Approximate values from a learned model for possibly hypothetical materials (not simulated directly):

1. InP/Al$_{0.875}$Ga$_{0.125}$As$_{0.125}$Sb$_{0.875}$ heterostructure (substrate: In$_{0.9375}$Ga$_{0.0625}$As(110)): ML-HSE06 + SOC (remark: this method failed a lab check) E$_v$(InP) - E$_v$(Al$_{0.875}$Ga$_{0.125}$As$_{0.125}$Sb$_{0.875}$) -0.6 eV